Compound & Space group & Functional & Vibrational free energy (200 K) [meV/atom] \\
\hline
LaSb3S6 & P21/m & ML-r²SCAN & 4.8 \\